Rough figures, taken from calculations and perturbed at random

Q: What does approximate r2SCAN give for Cl_int, q = +1 in fluorite CaF2?
A: The migration barrier (in all three dimensions) is 1.6 eV.

Q: What does approximate HSE06 give for the C_O-V_O pair with charge 0 in Al2O3 (R-3c) (corundum)?
A: The long-range migration barrier (in all three dimensions) is 3.1 eV.

Q: What does approximate r2SCAN give for Si-site As with an adjacent Si vacancy, q = +1 in SiC (3C) (remark: In r2SCAN the search met a form with two or more host atoms on other elements' sites, 2.7 eV under the path's top; The program warned of excitonic_instability at the lowest form or on the highest hop, so an electronic state may not be the lowest; At the highest saddle the closed shell isn't the lowest electronic state; If the spin changes on the way, to 2 unpaired electrons, the barrier in r2SCAN could be as low as 5.59 eV; If the spin changes on the way, to 2 unpaired electrons, the barrier in HSE06 could be as low as 6.25 eV)?
A: The migration barrier (in all three dimensions) is 6.54 eV.

Q: What does approximate r2SCAN give for Si migration by the vacancy mechanism in Co (P63/mmc) (hcp, on Co's site, paired with a vacancy of Co)?
A: The migration energy (within the (0 0 1) plane) is 0.79 eV.

Task: estimate the approximate r2SCAN result for vacancy-mediated Nb_Cu (V_Cu partner) in fcc Cu.
Answer: kinetic barrier to long-range diffusion (in all three dimensions) 0.93 eV

Q: What does approximate r2SCAN give for the -3 state of In(Y) diffusing via V(Y) in Y2O3 (bixbyite)?
A: The hopping barrier for long-range diffusion (in all three dimensions) is 2.84 eV.

Q: What does approximate r2SCAN give for the Au interstitial [-1] in YOF (rhombohedral) (remark: In r2SCAN a form with the displaced host atom further from the guest, or the host further rearranged, lies up to 0.4 eV below the lowest compact form)?
A: The rate-limiting migration barrier (within the (0 0 1) plane) is 0.3 eV.

Q: What does approximate r2SCAN give for interstitial In in the +3 charge state in ZrSiO4 (I41/amd) (zircon-type)?
A: The migration barrier (along [0 0 1]) is 0.38 eV.

Q: What does approximate HSE06 give for diffusing Ca interstitials carrying total charge +2 in InGaZnO4 (P2/m) (ordered crystalline)?
A: The migration barrier (along [0 1 0]) is 0.83 eV.

Q: What does approximate HSE06 give for B migration by the interstitial mechanism in GaN (P63mc) (wurtzite, charge +1)?
A: The migration energy (within the (0 0 1) plane) is 1.29 eV.

Q: What does approximate r2SCAN give for S migration by the vacancy mechanism in AlAs (F-43m) (zinc-blende, on As's site, paired with a vacancy of As, charge +2) (remark: The guest and the vacancy have formal charges of one sign, so they may repel, and be kept together only by the definition)?
A: The migration enthalpy (in all three dimensions) is 2.69 eV.

Q: What does approximate r2SCAN give for migration of interstitial Ru in BN (F-43m) (zinc-blende, charge +2)?
A: The migration barrier (in all three dimensions) is 3.58 eV.

Task: estimate the approximate r2SCAN result for As interstitial, q = +5 in TiO2 (rutile) (remark: The test that the top is a first-order saddle didn't settle).
Answer: migration energy (along [0 0 1]) 0.62 eV

Task: estimate the approximate r2SCAN result for the -1 state of H atom at an interstitial site in BeO (wurtzite).
Answer: migration barrier (within the (0 0 1) plane) 1.64 eV

Task: estimate the approximate r2SCAN result for migration of interstitial tungsten in InGaAs2 (P-4m2) (ordered zinc-blende, charge +2, unpaired electrons: 2) (remark: The search reached its limit of time before it had tried every likely hop, so a lower path is likelier than usual; If the spin changes on the way, to 4 unpaired electrons, the barrier in HSE06 could be as low as 0.90 eV).
Answer: diffusion barrier (within the (0 0 1) plane) 1.28 eV

Task: estimate the approximate r2SCAN result for interstitially diffusing Al carrying total charge +1 in Ge (diamond-cubic).
Answer: activation energy for migration (in all three dimensions) 0.58 eV